Machine-learning estimates for real and hypothetical materials (not simulated directly)

ML-HSE06 + spin-orbit coupling run on In0.3125Al0.6875As0.3125P0.6875/In0.125Al0.125Ga0.75P interface on a (001) GaAs substrate (remark: this method failed a lab check) finished: valence band offset Ev(In0.3125Al0.6875As0.3125P0.6875) − Ev(In0.125Al0.125Ga0.75P) = -0.2 eV
ML-HSE06 + spin-orbit coupling run on MgS0.5625Se0.4375/Hg0.25Zn0.75Se0.1875Te0.8125 on InP(001) (remark: this method failed a lab check) finished: valence band offset Ev(MgS0.5625Se0.4375) − Ev(Hg0.25Zn0.75Se0.1875Te0.8125) = -2.1 eV
ML-HSE06 + spin-orbit coupling run on Al0.6875Ga0.3125As0.1875Sb0.8125/Zn0.4375Cd0.5625Se interface on a (001) InP0.9375Sb0.0625 substrate (remark: this method failed a lab check) finished: valence band offset Ev(Al0.6875Ga0.3125As0.1875Sb0.8125) − Ev(Zn0.4375Cd0.5625Se) = 1.3 eV
ML-HSE06 + spin-orbit coupling run on In0.4375Al0.4375Ga0.125Sb/In0.1875Al0.4375Ga0.375Sb interface on a (110) AlP0.25Sb0.75 substrate (remark: this method failed a lab check) finished: valence band offset Ev(In0.4375Al0.4375Ga0.125Sb) − Ev(In0.1875Al0.4375Ga0.375Sb) = 0.1 eV
ML-HSE06 + spin-orbit coupling run on AlAs/In0.6875Al0.1875Ga0.125As on InP(001) (remark: this method failed a lab check) finished: valence band offset Ev(AlAs) − Ev(In0.6875Al0.1875Ga0.125As) = -0.3 eV
ML-HSE06 + spin-orbit coupling run on In0.125Al0.875P/AlAs interface on a (110) GaP substrate (remark: this method failed a lab check) finished: valence band offset Ev(In0.125Al0.875P) − Ev(AlAs) = -0.6 eV
ML-HSE06 + spin-orbit coupling run on ZnSe0.6875Te0.3125/GaAs interface on a (110) GaAs substrate (remark: this method failed a lab check) finished: valence band offset Ev(ZnSe0.6875Te0.3125) − Ev(GaAs) = -0.4 eV
ML-HSE06 + spin-orbit coupling run on In0.25Ga0.75As/Al0.0625Ga0.9375As interface on a (001) InP substrate (remark: this method failed a lab check) finished: valence band offset Ev(In0.25Ga0.75As) − Ev(Al0.0625Ga0.9375As) = 0.0 eV
ML-HSE06 + spin-orbit coupling run on GaAs/ZnS0.25Se0.625Te0.125 interface on a (001) Si0.25Ge0.75 substrate (remark: this method failed a lab check) finished: valence band offset Ev(GaAs) − Ev(ZnS0.25Se0.625Te0.125) = 0.7 eV
ML-HSE06 + spin-orbit coupling run on MgS0.3125Te0.6875/Zn0.6875Mg0.3125Te interface on a (001) ZnTe substrate (remark: this method failed a lab check) finished: valence band offset Ev(MgS0.3125Te0.6875) − Ev(Zn0.6875Mg0.3125Te) = -0.6 eV
ML-HSE06 + spin-orbit coupling run on Ge/In0.125Al0.75Ga0.125P0.8125Sb0.1875 interface on a (001) Si0.25Ge0.75 substrate (remark: this method failed a lab check) finished: valence band offset Ev(Ge) − Ev(In0.125Al0.75Ga0.125P0.8125Sb0.1875) = 1.0 eV
ML-HSE06 + spin-orbit coupling run on In0.5Al0.5P/GaAs0.5P0.5 interface on a (110) In0.125Ga0.875As substrate (remark: this method failed a lab check) finished: valence band offset Ev(In0.5Al0.5P) − Ev(GaAs0.5P0.5) = -0.6 eV